Predictions of a model fitted to DFT (not first-principles results):

ML-r²SCAN+rVV10 run on CoFe4Te4 (Pmm2) finished: shear modulus = 19.2 GPa
ML-r²SCAN+rVV10 run on amorphous As14Ge16Se70 (remark: a learned potential made the glass) finished: Young's modulus = 13.5 GPa
ML-r²SCAN+U run on MnAsO4 (C2/m), neutral As vacancy, As-rich finished: formation energy = 7.82 eV
ML-r²SCAN run on Cu3ScO6 (P-3m1) finished: formation energy = -1.28 eV per atom
ML-r²SCAN+rVV10 with HSE06 band edges run on Au(110)/single-layer MoTe2 contact (remark: this method failed a lab check) finished: electron barrier = 0.54 eV
ML-r²SCAN run on Y4NiO (P4/mcc) finished: bulk modulus = 70 GPa
ML-r²SCAN+rVV10 with HSE06 band edges run on Pnna GeAsSe(001) contacted by Pnma PdSi(011) (remark: this method failed a lab check) finished: electron barrier = 0.85 eV
ML-r²SCAN run on Hf2Mo3Si4 (P3m1) finished: plasma frequency = 2.55 eV
ML-r²SCAN run on interface between TaTe2 and AlGaSb2(001) finished: interface energy = 0.62 J/m²
ML-r²SCAN with HSE06 band edges run on interface between NiZn and H-terminated diamond(110) (remark: this method failed a lab check) finished: electron barrier = 4.91 eV
ML-r²SCAN run on hexagonal K2GeF6 (P63mc) finished: static dielectric constant = 5.78
ML-r²SCAN run on amorphous Si80Y20 oxynitride with 32% N (remark: a learned potential made the glass) finished: predicted gap with tail states = 3.63 eV
ML-PBEsol run on HfB2 (P6/mmm) finished: phonon-limited resistivity at 300 K = 4.9 μΩ cm
ML-r²SCAN with HSE06's shift run on amorphous Sn0.31W0.29Zn0.28In0.12O1.95 (remark: a learned potential made the glass; this method failed a lab check) finished: predicted Tauc gap = 3.65 eV
ML-r²SCAN run on crystalline Pt3Zr/a-HfSiO4 interface (remark: a learned potential made the glass; this method failed a lab check) finished: effective work function = 4.75 eV
ML-r²SCAN run on Lu2HfTe3O11 (P1) finished: mean linear thermal expansion at 300 K = 7.3 ppm/K
ML-HSE06 run on Ca3Fe2Sb6O18 (F-43m) finished: electronic permittivity = 4.18
ML-HSE06 run on C16H16N2O4 (P-1), substitutional B on the C site (remark: further charges may be stable) finished: transition level above valence band (0/-1) = 1.94 eV
ML-r²SCAN with HSE06 band edges run on interface between IrGa and Si(110), with segregated Ir (remark: this method failed a lab check) finished: electron barrier = 0.69 eV
ML-r²SCAN run on MgP8 (P-1) finished: electron effective mass = 0.67 electron masses
ML-r²SCAN run on MgTiPdSr (F-43m) finished: shear modulus = 20.1 GPa
ML-HSE06 run on SrMgSbF (P4/nmm), substitutional S on the Sb site (remark: further charges may be stable) finished: transition level above valence band (+1/0) = 1.70 eV
ML-r²SCAN+rVV10 with HSE06 band edges run on Fm-3m TiC(100) on Fm-3m CrN(100) (remark: this method failed a lab check) finished: electron barrier = 0.61 eV
ML-r²SCAN+rVV10, without spin-orbit coupling, averaged at 300 K run on SrSnSe2 (R-3m) finished: mean hole mass = 0.41 mₑ
ML-HSE06 with spin-orbit coupling run on Y2SeS2 (P63/m) finished: predicted band gap = 2.53 eV
ML-r²SCAN run on Ra2LuSbO6 (Fm-3m), (210) surface finished: surface energy = 1.39 J/m²
ML-r²SCAN with HSE06 band edges run on CaF2 (Fm-3m), substitutional O on the F site, in the growth that favours it most (remark: further charges may be stable) finished: formation energy with Fermi level in mid gap = 1.09 eV
ML-r²SCAN run on a-SiO2/a-HfO2 interface with La–Sc oxide interlayer (cation ratio 75:25) (remark: a learned potential made the glass; this method failed a lab check; the HfO2 is largely crystalline) finished: threshold shift = -0.540 V
ML-r²SCAN+rVV10 run on amorphous Te0.87Ta0.13O2.065 (remark: a learned potential made the glass) finished: Young's modulus = 51.1 GPa
ML-HSE06 run on CH5ClNO3PZn (P21/c) finished: electronic permittivity = 2.51
ML-r²SCAN run on RbSnF3 (P-1) finished: electron effective mass = 1.04 electron masses
ML-r²SCAN+U run on FrZrCsF6 (Imma) finished: hole mass = 12.8 m_e